Crystal & Space group & Case & Theory & Remark & Result \\
\hline
CaScHO2 & P3221 & - & ML-hybrid DFT (HSE06) & - & estimated band gap 5.20 eV \\
ordered In1.5Ga0.5O3 & R-3 & P at an interstitial site (P_{i}) & an ML model of the study of a defect (r²SCAN, against HSE06's band edges) & further charges may be stable & defect's formation energy in mid-gap, under the growth that favours it -0.16 eV \\
DyFe2Ge3Rh2O13 & P1 & - & ML-hybrid DFT (HSE06) & - & electronic permittivity 4.72 \\
amorphous Zr82La18 oxide & - & - & ML-r²SCAN+rVV10 & a learned potential made the glass & formation energy -3.70 eV/atom \\
HgIn2S4 & I-4 & - & ML-HSE06+D3 & - & estimated band gap 2.10 eV \\
Ca2Mn2SnBi2O9 & P-1 & (001) surface & ML-r²SCAN+rVV10 & - & surface energy 0.72 J/m2 \\
CaScGa11N2O16 & Cm & - & ML-DFT (r2SCAN) & - & mean lattice thermal conductivity with one isotope of each element at 300 K by the Boltzmann equation in r2SCAN 8.7 W/(m K) \\
ScSbS3 & R3m & - & ML-HSE06+D3 & - & formation energy -1.16 eV/atom \\
Ca2Nb2O7 & Cmc21 & Ca vacancy migration, ion charge: 2, path: the easiest & ML-HSE06 on a learned potential's paths & - & migration barrier 1.89 eV \\
interface between Ga(010) and γ-LiAlO2-type LiAlO2(100) & - & - & ML-r²SCAN+rVV10 with HSE06 band edges & - & electron barrier 2.87 eV \\
Rb2Cu2CrS4 & P42/mcm & Cr-site Gd (Gd_{Cr}) & ML-hybrid DFT (HSE06) & further charges may be stable; 4f levels left out & transition level above valence band (0/-1) 0.52 eV \\
Mg2Sn & Fm-3m & - & ML-r²SCAN, quasi-harmonic to first order & - & mean linear thermal expansion at 300 K by r2SCAN 15.3 10⁻⁶/K \\
Bi2CrO6 & C2/c & - & ML-DFT (r2SCAN) & - & electronic permittivity by r2SCAN 5.98 \\
Ca4InGa7Ni4Ru4 & P-3m1 & - & ML-DFT (r2SCAN) & - & shear modulus 40.3 GPa \\
SrZn3Sb3 & R-3 & - & ML-r²SCAN+rVV10 & - & estimated band gap 0.00 eV \\
melt-quenched amorphous Zr16.4Hf10.6La9.5O54N9.5 & - & - & ML-DFT (r2SCAN) & a learned potential made the glass & static dielectric constant 24.3 \\
(105)-oriented ordered GeSb0.5As1.5 surface & I4/mmm & - & ML-r²SCAN+rVV10 & - & surface energy 0.55 J/m2 \\
In3Sb3TeSe5O & P4/mmm & - & ML-r²SCAN+rVV10 & - & formation energy -0.45 eV/atom \\
BaNiInO4 & P21 & vacancy on the O sublattice (V_{O}) & ML-hybrid DFT (HSE06) & further charges may be stable & transition level above valence band (+1/0) 1.32 eV \\
K0.5Ag0.5Nb0.75Sb0.25O3/SrHf0.75Sn0.25O3 on PbZrO3(001) & - & - & an ML model of a dielectric-dependent hybrid with spin–orbit coupling & this method failed a lab check & electron barrier from the first layer into the second 3.09 eV \\
(105)-oriented Ti2MnPt9 surface & P4/mmm & - & ML-DFT (r2SCAN) & - & work function 5.15 eV \\
(001)-oriented trirutile ZnTa2O6 surface & - & from the bulk band edges & ML-DFT (r2SCAN) & - & ionization energy 6.72 eV \\
orthorhombic TlF(100)/monoclinic NdS2(011) & - & - & ML-r²SCAN+rVV10 & this method failed a lab check & work of separation 0.39 J/m² \\
amorphous cobalt-iron-zirconium-boron (82 at.% Co, 9 at.% Fe, 5 at.% Zr and 4 at.% B) & - & - & ML-DFT (r2SCAN) & a learned potential made the glass; the modulus is about 15% above a fully relaxed glass's & Young's modulus 152 GPa \\
MnSn2F6 & C2/c & - & ML-r²SCAN+U & - & shear modulus 11.8 GPa \\
melt-quenched amorphous zinc-arsenic-antimony-tellurium (10 at.% Zn, 13 at.% As, 2 at.% Sb and 75 at.% Te) & - & - & ML-r²SCAN+rVV10 & a learned potential made the glass & density 5.58 g/cm³ \\
Y2PaCo2 & C2/c & - & ML-DFT (r2SCAN) & - & shear modulus 24.5 GPa \\
amorphous Te83Ti12B5 oxide & - & - & ML-r²SCAN with HSE06's shift & a learned potential made the glass; this method failed a lab check & estimated Tauc gap 3.55 eV \\
melt-quenched amorphous Al30.8Hf5Si2.7O61.5 & - & - & ML-r²SCAN+rVV10 & a learned potential made the glass & Young's modulus 153 GPa \\
melt-quenched amorphous indium-aluminum-tellurium-selenium (28 at.% In, 26 at.% Al, 39 at.% Te and 7 at.% Se) & - & - & ML-r²SCAN with HSE06's shift & a learned potential made the glass; this method failed a lab check & estimated Tauc gap 1.09 eV \\
PtSn/Si(111) interface, with segregated Ti & - & - & ML-r²SCAN with HSE06 band edges & this method failed a lab check & electron barrier 0.57 eV \\
LaH2/In2AsP(110) interface & - & - & ML-r²SCAN with HSE06 band edges & this method failed a lab check & electron barrier -0.28 eV \\